Task: estimate the ML-DFT-r2SCAN result for Zr₂TaC₃ [#71].
Answer: phonon-limited resistivity at 300 K 18.3 μΩ cm